1. Fr2Ca2Ge2TeAt8 (space group P-1): ML-r2SCAN+rVV10 F_vib including zero-point energy at 298 K -93 meV/atom
2. Tl2NaSbCl6 (space group Fm-3m): ML-r2SCAN+rVV10 F_vib including zero-point energy at 298 K -68 meV/atom
3. AsSn2Se4 (space group I-42d): ML-r2SCAN+rVV10 F_vib including zero-point energy at 298 K -58 meV/atom
4. GeFe2B (space group P6_222): ML-r2SCAN meta-GGA F_vib including zero-point energy at 298 K 20 meV/atom
5. Sr5Ca2SiPd7Au2 (space group P3m1): ML-r2SCAN meta-GGA F_vib including zero-point energy at 298 K -55 meV/atom
6. cadmium gallate (space group Imma): ML-r2SCAN meta-GGA F_vib including zero-point energy at 298 K 38 meV/atom
7. RaAgAuGeS4 (space group P2_1): ML-r2SCAN meta-GGA F_vib including zero-point energy at 298 K -37 meV/atom
8. Fe3N2Cl15 (space group Cm): ML-r2SCAN+rVV10 F_vib including zero-point energy at 298 K -20 meV/atom
9. Na3LiNp2Se6 (space group P4_122): ML-r2SCAN+rVV10 F_vib including zero-point energy at 298 K -39 meV/atom
10. Sr4SeBr6 (space group P6_3mc): ML-r2SCAN+rVV10 F_vib including zero-point energy at 298 K -61 meV/atom
11. InBTeO6 (space group P2_1): ML-r2SCAN meta-GGA F_vib including zero-point energy at 298 K 68 meV/atom
12. NaAs4O6Br (space group P6/mmm): ML-r2SCAN+rVV10 F_vib including zero-point energy at 298 K 17 meV/atom
13. MnCrF6 (space group R-3): ML-r2SCAN+U F_vib including zero-point energy at 298 K 30 meV/atom
14. Fe2SeTe (space group P4mm): ML-r2SCAN+rVV10 F_vib including zero-point energy at 298 K -30 meV/atom
15. YCu3 (space group P63/mmc): ML-r2SCAN meta-GGA F_vib including zero-point energy at 298 K -35 meV/atom
16. Y2MoO6 (space group Pca2_1): ML-r2SCAN meta-GGA F_vib including zero-point energy at 298 K 40 meV/atom
17. YCo2Al3Si2O12 (space group I4_1/acd): ML-r2SCAN+U F_vib including zero-point energy at 298 K 69 meV/atom
18. Hf2TiC3 (space group P-3m1): ML-r2SCAN meta-GGA F_vib including zero-point energy at 298 K 48 meV/atom
19. RbHSeO4 (space group P21/c): ML-r2SCAN meta-GGA F_vib including zero-point energy at 298 K 56 meV/atom
20. Li5Mg4TaAl2Te12 (space group Cmc2_1): ML-r2SCAN+rVV10 F_vib including zero-point energy at 298 K -33 meV/atom
21. ScAl2Ge2 (space group P-3m1): ML-r2SCAN meta-GGA F_vib including zero-point energy at 298 K -6 meV/atom
22. LiVPO4 (space group Cmcm): ML-r2SCAN+U F_vib including zero-point energy at 298 K 71 meV/atom
23. W7Zn (space group Im-3m): ML-r2SCAN meta-GGA F_vib including zero-point energy at 298 K -20 meV/atom
24. C4H4FN2NaO3 (space group C2/c): ML-r2SCAN+rVV10 F_vib including zero-point energy at 298 K 154 meV/atom
25. La3AgSiS7 (space group R-3): ML-r2SCAN+rVV10 F_vib including zero-point energy at 298 K -12 meV/atom
26. Na3Cr2NpSe6 (space group C2/m): ML-r2SCAN+rVV10 F_vib including zero-point energy at 298 K -30 meV/atom
27. TiGeO3 (space group R-3): ML-r2SCAN+U F_vib including zero-point energy at 298 K 39 meV/atom
28. Cs3Co2F9 (space group C2/c): ML-r2SCAN+U F_vib including zero-point energy at 298 K -13 meV/atom
29. LiScHfO4 (space group Pnma): ML-r2SCAN meta-GGA F_vib including zero-point energy at 298 K 42 meV/atom
30. HfZr7Co2P2 (space group Cmmm): ML-r2SCAN meta-GGA F_vib including zero-point energy at 298 K -20 meV/atom
31. lithium copper vanadate (space group Cmcm): ML-r2SCAN meta-GGA F_vib including zero-point energy at 298 K 46 meV/atom
32. Dy3CoGaSe7 (space group P6_3): ML-r2SCAN+rVV10 F_vib including zero-point energy at 298 K -40 meV/atom